{"formula": "FeGaPt", "sg": "Amm2", "xc": "ML-r2SCAN meta-GGA", "log moment slope with log volume": 0.56}
{"formula": "Ag5Cr3VF15", "sg": "#12", "xc": "ML-r2SCAN+U+rVV10", "log moment slope with log volume": 0.06}